A fitted model's guesses (not first-principles results).

ML-r²SCAN+rVV10 with HSE06 band edges predicts that a F-on-Te substitution (FTe) in Ba2GeTe2Se2 (P21/m) (remark: further charges may be stable) has a (+/0) donor level above the valence band of 0.7 eV.

ML-DD-RSH-CAM predicts that F on Te's site in RhGeTe (Pbca) (remark: further charges may be stable) has a (+/0) donor level above the valence band of 0.4 eV.

ML-r²SCAN with HSE06 band edges predicts that a S-on-P substitution (SP) in Fr3(BO3)P (P63/mmc) (remark: further charges may be stable) has a (+/0) donor level above the valence band of 1.1 eV.

ML-DD-RSH-CAM gives the O self-interstitial (O_i) in zirconia (ZrO2) (P42/mnm) (remark: further charges may be stable) a (+/0) donor level above the valence band of 1.5 eV.

ML-r²SCAN with HSE06 band edges predicts that F on O's site in ZnSe2O5 (Pbcn) (remark: further charges may be stable) has a (+/0) donor level above the valence band of 2.4 eV.

ML-DD-RSH-CAM gives Li on Ca's site in Ca2Ge3O8 (C2/m) (remark: further charges may be stable) a (+/0) donor level above the valence band of 1.7 eV.

ML-HSE gives an interstitial H atom (H_i) in Ag2SnTeSe2 (Cmc21) (remark: further charges may be stable) a (+/0) donor level above the valence band of 0.6 eV.

ML-DD-RSH-CAM gives a Mo-on-vanadium substitution (Mo_V) in gallium vanadate (GaVO4) (Cmcm) (remark: further charges may be stable) a (+/0) donor level above the valence band of 4.7 eV.

ML-r²SCAN+rVV10 with HSE06 band edges gives As on S's site in Hf2TiS6 (C2/m) (remark: further charges may be stable) a (+/0) donor level above the valence band of 0.4 eV.

ML-r²SCAN with HSE06 band edges gives an O-on-As substitution (OAs) in BeSnAsP (I212121) (remark: further charges may be stable) a (+/0) donor level above the valence band of 0.2 eV.

ML-DD-RSH-CAM predicts that Co on Mg's site in MgAl2S4 (R-3m) (remark: further charges may be stable) has a (+/0) donor level above the valence band of 0.8 eV.

ML-r²SCAN with HSE06 band edges gives Sb on S's site in RhSnS (P21/c) (remark: further charges may be stable) a (+/0) donor level above the valence band of 0.1 eV.